Output of a DFT surrogate for known or invented materials (not calculations)

Crystal, Space group, Theory, Result
BaCu2In3, P6_3/mcm, ML-DFT (r2SCAN), root mean square (RMS) electron velocity on the Fermi surface 7.82 ×10⁵ m/s
ScLa(PO4)2, I-4m2, ML-r²SCAN + SOC, spin splitting of the conduction band 1.1 meV